Approximate values from a learned model for possibly hypothetical materials

Sr2CrCoO6 (Fm-3m)
functional: ML-r2SCAN+U and HSE06
ε$_{∞}$: 7.5

SrZnAsF (P4/nmm), S substitutional on F (S$_{\mathrm{F}}$)
functional: ML-r2SCAN with HSE06 band edges
remark: further charges may be stable
(0/1−) acceptor level above the valence band: 0.2 eV

La-doped Ag at 650 K
functional: ML-r2SCAN
free energy of grain boundary segregation: -0.9 eV

Pm-3m HfIr3(100) on P63/mmc Ru(10-11), fit 4
functional: ML-r2SCAN+rVV10
remark: this method failed a lab check
separation work: 6.1 J/m^2

PbSc$_{2}$Al$_{2}$S$_{2}$Se(0001) slab (P$\bar{6}$m2)
functional: ML-PBEsol
workfunction: 4.4 eV

AgTaO3/BaZr0.5Ti0.5O3 on PbHf0.75Ti0.25O3(001)
functional: an ML model of a dielectric-dependent hybrid with spin–orbit coupling
remark: this method failed a lab check
conduction band offset ΔE$_{c}$ (positive if lower in AgTaO$_{3}$): 0.3 eV

Ca$_{2}$Mn(TeO$_{4}$)$_{2}$ (P2$_{1}$/c), Ca diffusion via vacancies, ion charge: 2, path: the easiest
functional: ML-r2SCAN+U on a learned potential's paths
migration barrier E$_{m}$: 1.6 eV

SnGeO$_{3}$(21$\bar{1}$) slab (P2/c), from the bulk band edges
functional: ML-r2SCAN
valence band maximum below the vacuum level: 5.9 eV

ScGa$_{7}$Co$_{4}$S$_{16}$ (P2/c)
functional: ML-r2SCAN
incompressibility: 49 GPa

SrCaY2P (Immm)
functional: ML-r2SCAN
ΔH$_{f}$: -0.6 eV per atom

BaSrOSe (Cmcm), neutral Se monovacancy (V$_{\mathrm{Se}}$), Se-rich conditions
functional: ML-r2SCAN
formation energy: 5.1 eV

Al0.8125Ga0.1875As/Al0.5625Ga0.4375N on GaN(10−10)
functional: ML-HSE06 with spin–orbit coupling
remark: this method failed a lab check
conduction band offset ΔE$_{c}$ (positive if lower in Al$_{0.8125}$Ga$_{0.1875}$As): 0.3 eV

MoSSe monolayer (S side down)/Ni(111) interface
functional: ML-r2SCAN+rVV10 with HSE06 band edges
remark: this method failed a lab check
electron Schottky barrier: 0.7 eV

WRe$_{6}$Pt (P$\bar{6}$m2)
functional: ML-r2SCAN
elastic shear modulus: 179 GPa

Nb$_{3}$Se$_{4}$ contact on Si(111)
functional: ML-r2SCAN
interfacial energy γ: 0.8 J/m^2

cubic Cu$_{2}$O(110) covered by tetragonal MgGeP$_{2}$(001)
functional: ML-r2SCAN+rVV10 with HSE06 band edges
valence band offset ΔE$_{v}$ (positive if lower in Cu$_{2}$O): 0.2 eV

Ag$_{2}$ReH$_{6}$ (R$\bar{3}$)
functional: ML-r2SCAN+rVV10
remark: without LO-TO splitting
top zone-centre optical mode: 2103 cm⁻¹

LaPt$_{2}$ contact on β-Ga$_{2}$O$_{3}$($\bar{2}$01)
functional: ML-r2SCAN
interfacial energy γ: -1.3 J/m^2

SrNi$_{5}$Pt$_{42}$(0001) slab (P$\bar{3}$m1)
functional: an ML model of the study of adsorption in HSE06 (starting from r2SCAN's structures)
hybrid-DFT (HSE06) adsorption energy for *Cl: -1.0 eV

ZnAl$_{2}$SnAs$_{4}$ (I$\bar{4}$)
functional: ML-r2SCAN+rVV10, quasi-harmonic to first order
mean linear thermal expansion coefficient at 300 K from r2SCAN: 5 10⁻⁶/K

Sc3Ni4Hg (R-3m), (11-20) surface
functional: ML-r2SCAN
workfunction: 3.8 eV

In14SnBi9Pt2Au7 (R-3m)
functional: ML-r2SCAN
direction-averaged coefficient of linear thermal expansion (CLTE) at 300 K: 16 10⁻⁶/K

amorphous Fe$_{76}$B$_{20}$Si$_{4}$
functional: ML-r2SCAN
remark: a learned potential made the glass
gravimetric density: 7.2 g/cm^3

magnesium niobate (MgNb$_{2}$O$_{6}$) (Pbcn), N substitutional on O (N$_{\mathrm{O}}$)
functional: ML-HSE06
remark: further charges may be stable
(0/1−) acceptor level above the valence band: 2.0 eV